According to ML-HSE, KRbAlInTe2 (P6_3mc) has a predicted band gap Eg of 1.05 eV.
At the ML-HSE level, Ba2PuCrO6 (C2/m) shows a predicted band gap Eg of 2.48 eV.